Learned estimates of DFT results (not first-principles results).

We ran ML-r²SCAN+rVV10 on Ta3B2(110) [P4/mbm] on top of GeTe(11-20) [R3m] (remark: this method failed a lab check) and found that its ideal work of separation (W_sep) is 3.07 J/m².
We ran ML-r2SCAN on Ta4Cu2N (space group Fd-3m) and found that its intrinsic resistivity at 300 K is 98 uOhm cm.
When Ag2HgGeSeS3 (space group P1, #1) is calculated with ML-r²SCAN+rVV10 (remark: without LO-TO splitting), the highest-frequency Γ mode without LO–TO splitting is 380 cm-1.
We ran ML-r²SCAN+rVV10 on CoPt(100) [P4/mmm] on top of WN(10-10) [P-6m2] (remark: this method failed a lab check) and found that its ideal work of separation (W_sep) is 2.63 J/m².
We ran ML-r²SCAN with HSE06 band edges on Mg on Cu's site in CuAl3P2Se2 (space group P-4m2) (in the growth that favours it most) (remark: further charges may be stable) and found that its formation energy with the Fermi level at midgap is 0.58 eV.
We ran an ML model of a dielectric-dependent hybrid+SOC on the β-Ga0.75Al1.25O3–β-Ga1.75In0.25O3 heterointerface (substrate: β-Ga2O3(−201)) (remark: this method failed a lab check) and found that its valence-band edge of β-Al1.25Ga0.75O3 above that of β-In0.25Ga1.75O3 is -0.40 eV.
When a-TaSe (atomic ratio Ta:Se = 24:76) is calculated with ML-r2SCAN (remark: a learned potential made the glass), the εs is 14.3.
We ran ML-r²SCAN+rVV10 on a neutral missing Zn atom in CaHg2Zn2Se5 (space group I-4m2, #119) (Zn-rich growth conditions) and found that its E_f is 3.20 eV.